Cl₂Hg₂O₂Sr (space group #148) by ML-r2SCAN meta-GGA (remark: without LO-TO splitting) → highest optical phonon frequency at Γ 556 cm⁻¹
NdCu3P3 (space group P63/mmc) by ML-HSE06 hybrid DFT (remark: without LO-TO splitting) → highest optical phonon frequency at Γ 395 cm⁻¹
potassium gold fluoride KAuF₄ (space group #140) by ML-r2SCAN meta-GGA (remark: without LO-TO splitting) → highest optical phonon frequency at Γ 581 cm⁻¹
lanthanum yttrium molybdenum nitride LaYMo₂N₆ (space group #81) by ML-r2SCAN meta-GGA (remark: without LO-TO splitting) → highest optical phonon frequency at Γ 916 cm⁻¹
intermetallic Pr₄Cu₃Bi₈ (space group #111) by ML-r2SCAN meta-GGA (remark: without LO-TO splitting) → highest optical phonon frequency at Γ 159 cm⁻¹
Cs₇F₁₆NaNb₈O₁₆ (space group #6) by ML-r2SCANh (remark: without LO-TO splitting) → highest optical phonon frequency at Γ 964 cm⁻¹
Ag3VSe2Te2 (space group Cmm2) by ML-r2SCAN+rVV10 (remark: without LO-TO splitting) → highest optical phonon frequency at Γ 301 cm⁻¹
intermetallic CuPt₃ (space group #123) by ML-r2SCAN meta-GGA (remark: without LO-TO splitting) → highest optical phonon frequency at Γ 215 cm⁻¹
In3Ru (space group Pnma) by ML-r2SCAN meta-GGA (remark: without LO-TO splitting) → highest optical phonon frequency at Γ 227 cm⁻¹
Li₂MgSe₄Si (space group #31) by ML-r2SCAN meta-GGA (remark: without LO-TO splitting) → highest optical phonon frequency at Γ 438 cm⁻¹
barium copper oxide BaCu₂O₄ (space group #128) by ML-r2SCAN meta-GGA (remark: without LO-TO splitting) → highest optical phonon frequency at Γ 673 cm⁻¹
radium actinium tantalum oxide Ra₂AcTaO₆ (space group #12) by ML-r2SCAN meta-GGA (remark: without LO-TO splitting) → highest optical phonon frequency at Γ 777 cm⁻¹
holmium selenide HoSe (space group #225) by ML-r2SCAN meta-GGA (remark: without LO-TO splitting) → highest optical phonon frequency at Γ 181 cm⁻¹
BaO₈PtV₂ (space group #12) by ML-r2SCAN meta-GGA (remark: without LO-TO splitting) → highest optical phonon frequency at Γ 954 cm⁻¹
Ga₄Ir₃O₁₇Se₃Zn₂ (space group #63) by ML-r2SCAN+U (remark: without LO-TO splitting) → highest optical phonon frequency at Γ 822 cm⁻¹
GeK₈O₉Zn₃ (space group #2) by ML-r2SCAN meta-GGA (remark: without LO-TO splitting) → highest optical phonon frequency at Γ 678 cm⁻¹
BaNi2S4 (space group P21/m) by ML-r2SCAN meta-GGA (remark: without LO-TO splitting) → highest optical phonon frequency at Γ 457 cm⁻¹
Na8ZnGe6B2O14 (space group Cc) by ML-r2SCAN meta-GGA (remark: without LO-TO splitting) → highest optical phonon frequency at Γ 1279 cm⁻¹
zinc vanadium oxide ZnVO₃ (space group #63) by ML-PBEsol+U (remark: without LO-TO splitting) → highest optical phonon frequency at Γ 965 cm⁻¹
Li₉O₃₀P₆V₆Zn (space group #14) by ML-r2SCAN+U (remark: without LO-TO splitting) → highest optical phonon frequency at Γ 1121 cm⁻¹
O₄SSr (space group #180) by ML-r2SCAN meta-GGA (remark: without LO-TO splitting) → highest optical phonon frequency at Γ 1193 cm⁻¹
Ga₂PSb (space group #122) by ML-r2SCAN meta-GGA (remark: without LO-TO splitting) → highest optical phonon frequency at Γ 348 cm⁻¹
V(PO3)(O2) (space group Cc) by ML-r2SCAN meta-GGA (remark: without LO-TO splitting) → highest optical phonon frequency at Γ 1189 cm⁻¹
La₂S₂Te (space group #164) by ML-r2SCAN+rVV10 (remark: without LO-TO splitting) → highest optical phonon frequency at Γ 261 cm⁻¹